# Machine-learning estimates for possibly hypothetical materials

According to ML-r²SCAN, Ni3RuPt6Au2 (Pmn21) has a ⟨ε2^inter⟩ (800–2500 nm) of 72.6. According to ML-r²SCAN, monoclinic Al11YZn (C2/m, #12) has a ⟨ε2^inter⟩ (800–2500 nm) of 96.3. According to ML-r²SCAN, tetragonal N5ScTi4 (I4/m, #87) has a ⟨ε2^inter⟩ (800–2500 nm) of 11.5. According to ML-r²SCAN, hexagonal AgSnYb (P-6m2, #187) has a ⟨ε2^inter⟩ (800–2500 nm) of 22.0. At the ML-r²SCAN level, tetragonal FeLi5Mn4 (P4/mmm, #123) shows a ⟨ε2^inter⟩ (800–2500 nm) of 31.3. At the ML-r²SCAN level, rhombohedral Mg2SrZn (R-3m, #166) shows a ⟨ε2^inter⟩ (800–2500 nm) of 35.3. According to ML-r²SCAN, Zr4BC2 (Cmcm) has a ⟨ε2^inter⟩ (800–2500 nm) of 26.3. According to ML-r2SCAN+rVV10, monoclinic Ba3Bi2Ge2Sb2 (C2/m, #12) has a ⟨ε2^inter⟩ (800–2500 nm) of 16.1. At the ML-r²SCAN level, CoAu3Zn4 (P4/mmm) shows a ⟨ε2^inter⟩ (800–2500 nm) of 41.8. According to ML-r²SCAN, YAuIr4Ga2 (P4/mmm) has a ⟨ε2^inter⟩ (800–2500 nm) of 28.6. At the ML-r2SCAN+rVV10 level, trigonal Ba3Bi4Sn2 (P-3m1, #164) shows a ⟨ε2^inter⟩ (800–2500 nm) of 23.0. At the ML-r²SCAN level, tetragonal Au4Ba2CaIn3 (P-4m2, #115) shows a ⟨ε2^inter⟩ (800–2500 nm) of 36.4. According to ML-r²SCAN, tetragonal CuLa2Pt3 (P4/mmm, #123) has a ⟨ε2^inter⟩ (800–2500 nm) of 23.3. According to ML-r²SCAN, Ca2Rh4InGa3 (P-4m2) has a ⟨ε2^inter⟩ (800–2500 nm) of 44.4. According to ML-r²SCAN, hexagonal Ag4Ge2Sc3 (P-62m, #189) has a ⟨ε2^inter⟩ (800–2500 nm) of 21.4. At the ML-r²SCAN level, hexagonal TiTe (titanium monotelluride) (P63/mmc, #194) shows a ⟨ε2^inter⟩ (800–2500 nm) of 22.6. At the ML-r²SCAN level, tetragonal Ag4CuNi5 (P4/mmm, #123) shows a ⟨ε2^inter⟩ (800–2500 nm) of 31.6. At the ML-r²SCAN level, cubic Ag4Mg12Mn3Ru (P213, #198) shows a ⟨ε2^inter⟩ (800–2500 nm) of 56.4. At the ML-r²SCAN level, tetragonal Ga5Ni9Sc8Sr4Zn6 (P-4m2, #115) shows a ⟨ε2^inter⟩ (800–2500 nm) of 35.2. According to ML-r²SCAN, tetragonal Pr2Pt5Si2 (P4/mmm, #123) has a ⟨ε2^inter⟩ (800–2500 nm) of 33.6. At the ML-r²SCAN level, monoclinic Cu2MgTe3 (C2/m, #12) shows a ⟨ε2^inter⟩ (800–2500 nm) of 16.0. According to ML-r²SCAN, rhombohedral CoIr4 (R-3m, #166) has a ⟨ε2^inter⟩ (800–2500 nm) of 79.6. At the ML-r²SCAN level, rhombohedral AuGa6Gd2Ge4 (R-3m, #166) shows a ⟨ε2^inter⟩ (800–2500 nm) of 25.6. According to ML-r²SCAN, tetragonal AuHf4Ir (P4/mmm, #123) has a ⟨ε2^inter⟩ (800–2500 nm) of 36.5.